Surrogate-model predictions

I$\bar{4}$2d CuBS$_{2}$(101)/R$\bar{3}$c Ga$_{2}$O$_{3}$(01$\bar{1}$2) junction
functional: ML-estimated r2SCAN+rVV10
interfacial work of separation: 0.91 J/m^2

P$\bar{3}$m1 Sb$_{2}$Te(0001)/Fm$\bar{3}$m Pb(111) junction
functional: ML-estimated r2SCAN+rVV10
interfacial work of separation: 0.53 J/m^2

R$\bar{3}$m PdCoO$_{2}$(01$\bar{1}$5)/Pbcn Mo$_{2}$C(111) junction
functional: ML-estimated r2SCAN+rVV10
interfacial work of separation: 3.98 J/m^2

Pm$\bar{3}$n Mo$_{3}$Ge(100)/Pbam Ti$_{9}$Se$_{2}$(010) junction
functional: ML-estimated r2SCAN+rVV10
interfacial work of separation: 3.16 J/m^2

P6$_{3}$/mmc Ru(10$\bar{1}$0)/Cmcm Hf$_{3}$AlN(021) junction
functional: ML-estimated r2SCAN+rVV10
interfacial work of separation: 5.31 J/m^2

P$\bar{4}$2$_{1}$c Pd$_{4}$S(100)/Cmce P(010) junction
functional: ML-estimated r2SCAN+rVV10
remark: this method failed a lab check: work of separation
interfacial work of separation: 2.07 J/m^2

I4/mcm Ir3Si(110) on Fm-3m Rb2S(110)
functional: ML-estimated r2SCAN+rVV10
remark: this method failed a lab check: work of separation
interfacial work of separation: 1.64 J/m^2

Im$\bar{3}$m W(100)/I$\bar{4}$2d ZnGeP$_{2}$(110) junction
functional: ML-estimated r2SCAN+rVV10
remark: this method failed a lab check: work of separation
interfacial work of separation: 3.97 J/m^2